# Output of a DFT surrogate

Formula & Symmetry & Theory & Remark & Result \\
\hline
triclinic Sr$_5$Ni$_2$Mo$_3$O$_{13}$ & P1, No. 1 & ML-r2SCAN+U & without LO-TO splitting & top optical phonon 769 cm⁻¹ \\
tetragonal Sc$_2$Pd$_2$Sn & P4/mbm, No. 127 & ML-DFT (r2SCAN) & - & shear modulus 40.2 GPa \\
In0.3125Al0.6875N/Al0.4375Ga0.5625N on Al0.625Ga0.375N(0001) & - & ML-HSE06+SOC & this method failed a lab check & electron barrier from the first layer into the second 0.82 eV \\
monoclinic BiAsO$_3$ & Pc, No. 7 & ML-r2SCAN and HSE06 & - & static permittivity 16.3 \\
CsTaSiS5 & Cccm & ML-r2SCAN+rVV10 & without LO-TO splitting & top optical phonon 588 cm⁻¹ \\
amorphous Ta52Nb26La22 oxide & - & ML-r2SCAN+rVV10 & a learned potential made the glass & formation energy -3.17 eV/atom \\
monoclinic IrMoTe$_4$ & Cm, No. 8 & ML-PBEsol+SOC & - & resistivity at 300 K 116 μΩ cm \\
Ti5Cr2Ag6C3 & I-43m & ML-DFT (r2SCAN) & - & mean linear thermal expansion at 300 K 11.1 ppm/K \\